Within ML-r2SCAN+rVV10 shifted to the HSE06 gap, GeSeS [#12] is found to have a birefringence at 589 nm of 0.37. Within ML-r2SCAN shifted to the HSE06 gap, Ba₈MnZr₇O₂₄ [#9] is found to have an efficiency of an ideal solar cell 0.5 μm thick by direct absorption of 0.2 %. the Ru (0001)/scheelite-type HfGeO₄ (001) interface was studied in ML-r2SCAN+rVV10, where its spacing equals 1.75 Å. Within ML-r2SCAN+rVV10, RbVH₂Cl₈ [#2] is found to have a hole density of states mass of 5.4 m_e. Within ML-r2SCAN+rVV10, La₄GeTe₃ [#139] is found to have a colour CIELAB (L*) of 60.7. C₂₆H₂₈CdP₄O₈ [#2] was studied in ML-r2SCAN+rVV10, where its Debye temperature equals 291 K. IrNiAs [#11] was studied in ML-DFT-r2SCAN, where its Poisson ratio equals 0.370. Iron at an interstitial site in TlCdGaF₆ [#74] was studied in ML-r2SCAN, against HSE06's band edges, where its defect's deepest level, from the nearer band edge equals 2.37 eV. YTl₃ [#221] was studied in ML-DFT-r2SCAN, where its elastic constant (C44) equals 20.0 GPa. GeCr₃(SO₄)₆ [#146] was studied in ML-r2SCAN+U, where its elastic constant (C44) equals 53.0 GPa. Within ML-DFT-r2SCAN, Y₂Ni₄AuSb₃ [#115] is found to have a formation energy with spin-orbit coupling of -0.60 eV/atom. A neutral Sb vacancy in Ca2Sb2O7 [P21] (Sb-rich) was studied in ML-DFT-r2SCAN, where its unrelaxed formation energy equals 14.2 eV.